Al4Sr3BaB4O16 (P-1, #2) | ML-r2SCAN+rVV10 | shear modulus: 40 GPa